{"compound": "Rh2Cr3O8", "space_group": "P63mc", "system": "Va_O^×, O-rich growth conditions", "method": "ML-r²SCAN+U", "energy of formation [eV]": 3.28}
{"compound": "GeO2", "space_group": "Fm-3m", "system": "neutral O vacancy, O-rich", "method": "ML-DFT-r2SCAN", "energy of formation [eV]": 4.23}